Calculated results with some random noise added

monoclinic zirconia, substitutional Ti on the Zr site complexed with substitutional Mg on the Zr site by approximate HSE06 hybrid DFT => binding energy E$_b$ (positive means attraction) for neutral pair from neutral constituents 0.2 eV
HZO (HfZrO$_4$) (No. 7), substitutional Ti on the Hf site complexed with substitutional La on the Hf site, ordered alloy by approximate HSE06 hybrid DFT => binding energy E$_b$ (positive means attraction) for La$_{\mathrm{Hf}}^{-}$ + Ti$_{\mathrm{Hf}}^{0}$ -> (La$_{\mathrm{Hf}}$-Ti$_{\mathrm{Hf}}$)$^{-}$ 0.36 eV